Estimates, from a fitted model

CsCuF3 is known to have a room-temperature ML-estimated shear modulus of 17.8 GPa.